compound; symmetry; system; functional; remark; result
amorphous Ge₆As₂₉Sb₁₂Te₅₃; -; -; ML-r²SCAN+rVV10; a learned potential made the glass; gravimetric density 5.49 g/cm^3
Pr(0001)/BaSnO₃(100) interface; -; -; ML-r²SCAN+rVV10 with HSE06 band edges; "this method failed a lab check; 4f levels left out"; electron barrier height -0.92 eV
Ca5P3; P63/mcm; -; ML-r²SCAN+rVV10; -; intraband plasma frequency 0.41 eV
TiSi(001)/AgScO₂(0001) junction; -; -; ML-r²SCAN+rVV10; this method failed a lab check; W_sep 2.23 J m-2
tetragonal La₃Ru₂Sn; P4/mmm; -; ML-r2SCAN; -; intraband plasma frequency 3.98 eV
amorphous (Al₂O₃)₀.₃₂₈(TiO₂)₀.₅₀₇(Y₂O₃)₀.₁₆₄; -; -; ML-r2SCAN; a learned potential made the glass; static relative permittivity 16.5
monoclinic SnBS₃; P2₁/c; -; ML-r²SCAN+rVV10; -; B0 22.7 GPa
trigonal TiSnO₃; P-31c; Mo-for-Ti substitution (Mo_Ti), in the growth regime where the defect forms most readily; ML-r²SCAN with HSE06 band edges; further charges may be stable; formation energy for EF in the middle of the band gap 0.13 eV
MoC(11-20)/GaAs(110) junction; -; -; ML-r²SCAN+rVV10; this method failed a lab check; W_sep 2.22 J m-2
AcInO3; Pnma; interstitial Cu; an ML model of the study of a defect (r²SCAN, against HSE06's band edges); further charges may be stable; defect formation energy (DFE) with EF at the center of the band gap, under defect-favoring growth conditions 2.64 eV
LaMn2O5; Pbam; at 300 K; ML-r²SCAN+U; -; κ_lat without phonon-isotope scattering 11.8 W/(m K)
cubic CdTe; F-43m; Cr-for-Cd substitution (Cr_Cd); ML-r²SCAN+rVV10 with HSE06 band edges; further charges may be stable; (0/+) thermodynamic transition level above the valence band edge 0.31 eV
orthorhombic Cs₂AgNbSe₄(001) surface; Fddd; -; ML-r²SCAN+rVV10; -; ionisation energy 4.61 eV
NdSe(100)/Sr₂In₂O₅(100) interface; -; -; ML-r²SCAN+rVV10 with HSE06 band edges; "this method failed a lab check; 4f levels left out"; electron barrier height 0.13 eV
Ge15H10AgCoO5; P21; -; ML-r²SCAN+rVV10; -; valence-band hole effective mass 1.32 m₀
monoclinic Nb₃ReIrW₃; C2; neutral W vacancy (V_W), in the tungsten-rich limit; ML-r2SCAN; -; formation energy 3.20 eV